Surrogate-model predictions

Compound & Method & Remark & Work of separation [J/m²] \\
\hline
TmIn$_3$(110)/Li$_2$Te(110) interface & ML-predicted r2SCAN+rVV10 & this method failed a lab check: work of separation & 0.9 \\